| crystal | method | remark | electron barrier [eV] |
|---|---|---|---|
| Sb2Te(0001) [P-3m1]/ZrO2(001) [P42/nmc] Schottky contact, coincidence cell 3 | ML-r2SCAN+rVV10 with HSE06 band edges | this method failed a lab check | 1.38 |
| Ta2N(10-10) [P-31m]/Se(10-10) [P3121] Schottky contact | ML-r2SCAN+rVV10 with HSE06 band edges | this method failed a lab check | 1.14 |
| P63/mmc Cr2AlC(0001) on P-1 HfZrO4(001) [baddeleyite (001)] | ML-r2SCAN+rVV10 with HSE06 band edges | this method failed a lab check | 1.24 |
| YGa2(0001) [P6/mmm]/YF3(010) [Pnma] Schottky contact | ML-r2SCAN+rVV10 with HSE06 band edges | this method failed a lab check | 2.41 |
| Sc2C(0001) [P-3m1]/Ba2OTe(001) [P4/nmm] Schottky contact | ML-r2SCAN+rVV10 with HSE06 band edges | this method failed a lab check | -0.14 |
| Pm-3m YbPd(110) on I4/mmm OsAl2(001) | ML-r2SCAN+rVV10 with HSE06 band edges | this method failed a lab check | 0.45 |
| P-6m2 MoP(10-10) on Fm-3m NiO(100), fit 2 | ML-r2SCAN+rVV10 with HSE06 band edges | this method failed a lab check | 2.90 |
| SrRuO3(010) [Pnma]/Sr2TiO4(001) [I4/mmm] Schottky contact | ML-r2SCAN+rVV10 with HSE06 band edges | this method failed a lab check | 0.80 |
| ZrIr3(100) [Pm-3m]/SnS2(0001) [P-3m1] Schottky contact | ML-r2SCAN+rVV10 with HSE06 band edges | this method failed a lab check | 0.66 |
| YB12(100) [Fm-3m]/ZnAl2S4(100) [Fd-3m] Schottky contact | ML-r2SCAN+rVV10 with HSE06 band edges | this method failed a lab check | 1.04 |
| NbGe2(10-10) [P6222]/Lu2SiO5(11-1) [C2/c] Schottky contact | ML-r2SCAN+rVV10 with HSE06 band edges | this method failed a lab check | 2.04 |
| Fm-3m Al(110) on Pmc21 AlInN2(010) [wurtzite (10-10)] | ML-r2SCAN+rVV10 with HSE06 band edges | this method failed a lab check | 0.44 |
| Cu3Al(100) [Pmmn]/CsICl2(11-20) [R-3m] Schottky contact | ML-r2SCAN+rVV10 with HSE06 band edges | this method failed a lab check | 1.56 |
| Al(100) [Fm-3m]/CoAl2O4(110) [Fd-3m] Schottky contact | ML-r2SCAN+rVV10 with HSE06 band edges | this method failed a lab check | 2.46 |
| VH2(110) [Fm-3m]/MgO(100) [Fm-3m] Schottky contact | ML-r2SCAN+rVV10 with HSE06 band edges | this method failed a lab check | 2.83 |
| Ta2C(0001) [P-3m1]/CaTiO3(010) [Pnma] Schottky contact | ML-r2SCAN+rVV10 with HSE06 band edges | this method failed a lab check | 0.34 |
| P-6m2 MoP(10-10) on 6H SiC(10-10) | ML-r2SCAN+rVV10 with HSE06 band edges | this method failed a lab check | 1.15 |
| Ta3S2(010) [Aem2]/ZnAs2(100) [P21/c] Schottky contact | ML-r2SCAN+rVV10 with HSE06 band edges | this method failed a lab check | 0.77 |
| Ti3AlN(110) [Pm-3m]/SrTe(100) [Fm-3m] Schottky contact | ML-r2SCAN+rVV10 with HSE06 band edges | this method failed a lab check | 0.21 |
| V3Sn(110) [Pm-3n]/GaN(110) [F-43m] Schottky contact | ML-r2SCAN+rVV10 with HSE06 band edges | this method failed a lab check | 0.70 |
| Sb2Te(0001) [P-3m1]/Ba3GeO(010) [Pnma] Schottky contact | ML-r2SCAN+rVV10 with HSE06 band edges | this method failed a lab check | 0.60 |
| PtCoO2(0001) [R-3m]/LuVO4(110) [I41/amd] Schottky contact | ML-r2SCAN+rVV10 with HSE06 band edges | this method failed a lab check | 0.92 |
| Pm-3m TmTl(100) on P63/mmc MnTe(10-12) | ML-r2SCAN+rVV10 with HSE06 band edges | this method failed a lab check; 4f levels left out | 0.38 |
| Nb(100) [Im-3m]/InAs(100) [F-43m] Schottky contact | ML-r2SCAN+rVV10 with HSE06 band edges | this method failed a lab check | -0.21 |
| Fm-3m TaC(100) on R3m KBrO3(11-20) | ML-r2SCAN+rVV10 with HSE06 band edges | this method failed a lab check | 1.45 |
| AuSn4(001) [Ccce]/BiFeO3(11-20) [R3c] Schottky contact | ML-r2SCAN+rVV10 with HSE06 band edges | this method failed a lab check | 0.91 |
| I4/m Nb21S8(110) on P-421m BaTe3(001) | ML-r2SCAN+rVV10 with HSE06 band edges | this method failed a lab check | 0.38 |
| TaNi3(010) [Pmmn]/In2O3(110) [Ia-3] Schottky contact | ML-r2SCAN+rVV10 with HSE06 band edges | this method failed a lab check | -0.37 |
| NbRu(101) [P4/mmm]/SrTiO3(100) [Pm-3m] Schottky contact | ML-r2SCAN+rVV10 with HSE06 band edges | this method failed a lab check | 0.24 |
| Ni(110) [Fm-3m]/SrCuAs(10-10) [P63/mmc] Schottky contact | ML-r2SCAN+rVV10 with HSE06 band edges | this method failed a lab check | 0.71 |
| ZrSi(010) [Cmcm]/TiS3(001) [P21/m] Schottky contact | ML-r2SCAN+rVV10 with HSE06 band edges | this method failed a lab check | 0.23 |
| Co(100) [Fm-3m]/Ca2Ge(001) [Pnma] Schottky contact | ML-r2SCAN+rVV10 with HSE06 band edges | this method failed a lab check | 0.54 |